Estimates for ideal, clean interfaces

estimated r2SCAN+rVV10 predicts that tetragonal BaHfN₂(001) deposited on half-Heusler VFeSb(100) has an ideal work of separation (W_sep) of 1.9 J m⁻².
estimated r2SCAN+rVV10 gives orthorhombic Pd₃S(111) deposited on β-NaN₃(011̄2) (remark: this method failed a lab check: work of separation) an ideal work of separation (W_sep) of 0.7 J m⁻².
estimated r2SCAN+rVV10 gives P63/mmc NbSe2(0001) on R-3m MoB2(10-14) an ideal work of separation (W_sep) of 1.2 J m⁻².
estimated r2SCAN+rVV10 gives P4/mmm MnIr(112) on Pm-3m MgAu(110) an ideal work of separation (W_sep) of 3 J m⁻².